# Output of a DFT surrogate for possibly hypothetical materials (not simulated directly)

| crystal | symmetry | method | SOC-corrected cohesive energy [eV per atom] |
|---|---|---|---|
| hexagonal La5Si3O12W | P6_3/m | ML-r²SCAN | 6.79 |
| orthorhombic Sn4Au4La3 | Immm | ML-r²SCAN | 4.29 |
| hexagonal In3Rh3Pd2 | P-62m | ML-r²SCAN | 4.24 |
| rhombohedral PbMgLi2Cl6 | R3 | ML-r²SCAN | 3.23 |